Approximate values: calculated results with some random noise added.

Using approximate hybrid DFT (HSE06), we find that the relative energy (Ga site in bulk-like GaAs vs. main interface site) for a substitutional Cd impurity (Al or Ga site) at the AlAs/GaAs(001) interface (1.56×10¹⁴/cm²) is 0.00 eV.
Estimated energy to move the impurity from the main interface site to the As site in the fourth atomic layer of GaAs for substitutional P on the As site at the In0.25Ga0.75As/GaAs(001) interface (1.56×10¹⁴/cm²) (approximate hybrid DFT (HSE06)): -0.04 eV.
In approximate DFT (r2SCAN), the relative energy (Ga site in the 2nd atomic layer of In0.5Ga0.5P vs. main interface site) associated with an interfacial Ge impurity occupying the Al, Ga or In site in the In0.5Al0.5P-on-In0.5Ga0.5P(001) heterostructure (1.55×10¹⁴/cm²) is 0.08 eV.
The short answer is that the approximate DFT (r2SCAN) relative energy (Ge site in the 2nd atomic layer of Si0.5Ge0.5 vs. main interface site) for aluminum occupying Ge or Si lattice sites at the interface of Si0.5Ge0.5 on (110)-oriented silicon (1.19×10¹⁴/cm²) (remark: the alloy is an ordered stand-in) is about 0.0 eV.
The energy to move the impurity from the main interface site to the Ga site in the fourth atomic layer of GaAs that approximate DFT (r2SCAN) assigns to B in place of Al or Ga at the interface of AlAs on GaAs(001) (1.56×10¹⁴ per cm²) is about 0.02 eV.
For Sb in place of As or P at the interface of In0.5Al0.5As on InP(001) (1.43×10¹⁴ per cm²), the relative energy (As site in bulk-like In0.5Al0.5As vs. main interface site) expected from approximate hybrid DFT (HSE06) is 0.0 eV.
The approximate hybrid DFT (HSE06) data give the energy change on moving the impurity from the main interface site to a substitutional site in the second atomic layer of Ge for Tl in place of Ge at the interface of GaAs on Ge(110) (1.46×10¹⁴ per cm²) as about 0.09 eV.
For aluminum occupying Ge or Si lattice sites at the interface of Si0.5Ge0.5 on (110)-oriented silicon (1.19×10¹⁴/cm²) (remark: the alloy is an ordered stand-in), we find the approximate DFT (r2SCAN) relative energy (Ge site in the 2nd atomic layer of Si0.5Ge0.5 vs. main interface site) to be about 0.1 eV.
In approximate DFT (r2SCAN), the relative energy (As site in bulk-like GaAs vs. main interface site) associated with Te in place of As at the interface of AlAs on GaAs(001) (1.56×10¹⁴ per cm²) is 0.0 eV.
For a system consisting of a substitutional Mg impurity (Ga or In site) at the In0.25Ga0.75As/GaAs(001) interface (1.56×10¹⁴/cm²), the approximate DFT (r2SCAN) relative energy (In site in the 2nd atomic layer of In0.25Ga0.75As vs. main interface site) is about 0.28 eV.
The short answer is that the approximate DFT (r2SCAN) ΔE vs. main interface site (Ga site, 3rd atomic layer of GaN) for a substitutional Be impurity (Al or Ga site) at the Al0.25Ga0.75N/GaN(0001) interface (2.85×10¹⁴/cm²) is 0.03 eV.
